Approximate values from a learned model (not calculations).

[an ML model of the study of a defect (r2SCAN, against HSE06's band edges)] triclinic BiSbO4 (space group P-1, #2), hydrogen in an interstitial position (H_i) (remark: further charges may be stable): defect formation energy E_f (EF at midgap, most favorable chemical potentials) = 0.1 eV
[ML-r2SCAN meta-GGA] Mg5Co3 (space group Cmmm): bare plasma frequency ωpl = 3.5 eV
[ML-r2SCAN with HSE06 band edges] LaOs2 on Si(110) (remark: this method failed a lab check): Schottky barrier Φn = 0.4 eV
[ML-r2SCAN+rVV10] cubic tantalum nitride (100) covered by titanium monosilicide (110), coincidence cell 2 (remark: this method failed a lab check): work per unit area to separate the interface into two free surfaces = 2.3 J m⁻²
[ML-r2SCAN meta-GGA] monoclinic Au8Pt2In2Cd2Ca (space group C2/m, #12): bare plasma frequency ωpl = 5.2 eV
[ML-HSE06 hybrid DFT] trigonal AgAs2F6 (space group P-31m, #162): predicted electronic band gap = 0.5 eV
[ML-r2SCAN meta-GGA] orthorhombic ZnCuGeSe3 (space group C222, #21): formation energy per atom = -0.4 eV per atom
[ML-r2SCAN+D3] amorphous As24Ge15S61 (remark: a learned potential made the glass): predicted electronic gap not counting tail states = 2.3 eV